Properties predicted by machine learning for known or invented materials (not calculations):

Within ML-r2SCAN+U, CoCs3F5 in I4/mcm, No. 140 is found to have a hole mass of 21.5 m_e. A neutral O vacancy in CaTa3O6 in Immm (O-rich) was studied in ML-r2SCAN, where its formation energy equals 5.87 eV. La4OTc2 in I4/mmm, No. 139 was studied in ML-r2SCAN, where its estimated band gap equals 0.00 eV. Within ML-r2SCAN with HSE06's shift, Ge30Sb38Se32 glass (remark: a learned potential made the glass; this method failed a lab check) is found to have an estimated Tauc gap of 0.39 eV. a rock-salt magnesium oxide (100)/tetragonal copper indium diselenide (101) heterostructure was studied in ML-r2SCAN+rVV10 with HSE06 band edges, where its valence offset (film less substrate) equals -1.30 eV. Ti in dilute solid solution in fcc copper was studied in ML-r2SCAN, where its heat of solution from its element equals 0.26 eV. Within ML-r2SCAN, B15Ge7Si70Zr8 glass (remark: a learned potential made the glass) is found to have a density of 4.22 g/cm³. Within an ML model of a learned potential, Sc2O3/Al2O3-doped SiO2 glass (12 mol% Sc2O3 and 8.4 mol% Al2O3) is found to have a density of 2.49 g/cm³. Within ML-r2SCAN, the AuCa4In(1 1 1) surface in C2/c, No. 15 is found to have a work function of 2.83 eV. Sc4Si3Yb in P4/mmm, No. 123 was studied in ML-r2SCAN, where its plasma frequency equals 1.67 eV. Within ML-r2SCAN+rVV10, rhombohedral barium hexafluorostannate (11-20) covered by bcc lithium(110), fit 3 (remark: this method failed a lab check) is found to have a work of separation of 2.78 J/m². ZrNi on Si(001), with segregated Sc was studied in ML-r2SCAN with HSE06 band edges (remark: this method failed a lab check), where its electron barrier equals 0.30 eV. the interface between LaPb3 and AlGaN2(10-10) was studied in ML-r2SCAN, where its interface energy equals 0.69 J/m². Within ML-r2SCAN+rVV10, a neutral Se-site vacancy in Se3Si2 in R-3m, No. 166 (selenium chemical potential at its upper limit) is found to have a formation energy of 1.40 eV. Within ML-r2SCAN, a neutral vanadium-site vacancy in C3V2Zr2 in C2/m, No. 12 (vanadium chemical potential at its upper limit) is found to have a formation energy of 4.48 eV. Cl2FGaO3S in P-1, No. 2 was studied in ML-r2SCAN+rVV10, where its estimated band gap equals 5.03 eV. SiP3 in R-3m was studied in ML-r2SCAN (remark: without LO-TO splitting), where its highest zone-center phonon frequency equals 480 cm⁻¹. Within an ML model of a dielectric-dependent hybrid+SOC, the barium titanate–Ba0.5Ca0.5SnO3 heterointerface on KTaO3(001) (remark: this method failed a lab check) is found to have an electron barrier from the first layer into the second of 0.12 eV. Al2O7Zr3 in Cmc21, No. 36 was studied in ML-r2SCAN+U, where its estimated band gap equals 0.84 eV. the Co3H6MgNi(1 1 0) surface in Pm-3m, No. 221 was studied in ML-r2SCAN, where its adsorption energy of OH by r2SCAN equals -0.88 eV. CuS4TaTi in Imma, No. 74 was studied in ML-r2SCAN, where its plasma frequency equals 2.35 eV. Within ML-r2SCAN, Fe3InC in Pm-3m (remark: without LO-TO splitting) is found to have a highest zone-center phonon frequency of 618 cm⁻¹. the Co2Gd2Ti(0 0 1) surface in Immm, No. 71 was studied in ML-RPBE, where its adsorption energy of O by RPBE equals -2.34 eV. Within ML-r2SCAN, Ba2K3PuSe6 in C2/m, No. 12 is found to have a formation energy of -1.75 eV per atom. An O self-interstitial in DyO2Rb in R-3m, No. 166 was studied in ML-r2SCAN with HSE06 band edges (remark: further charges may be stable; 4f levels left out), where its transition level above valence band (+1/0) equals 0.86 eV. Within ML-r2SCAN+rVV10, B2H2Se8Sn9Te3 in C2, No. 5 is found to have a hole mass of 0.48 m_e. BFeGa2Ru4 in P4/mmm, No. 123 was studied in ML-r2SCAN, where its formation energy equals -0.27 eV per atom. Within an ML model of the study of adsorption in HSE06 (starting from r2SCAN's structures), the C2HfZr(1 1 0) surface in P4/mmm, No. 123 is found to have an adsorption energy of N by HSE06 of -0.21 eV. Within ML-r2SCAN+rVV10 with HSE06 band edges, a film of cadmium(0001) on ZrO2-terminated barium zirconate (001) is found to have an electron barrier of 1.56 eV. Within ML-r2SCAN with HSE06's shift, B0.66Al0.34O1.5 glass (remark: a learned potential made the glass; this method failed a lab check) is found to have an estimated Tauc gap of 7.12 eV. Interstitial Al in Gd4Al2O9 in P21/c (in the growth that favours it most) was studied in ML-r2SCAN with HSE06 band edges (remark: further charges may be stable), where its formation energy with Fermi level in mid gap equals -0.94 eV. the Au4Co2Fe4HoPd2(0 0 1) surface in P4mm, No. 99 was studied in ML-RPBE, where its adsorption energy of CO by RPBE equals -0.76 eV.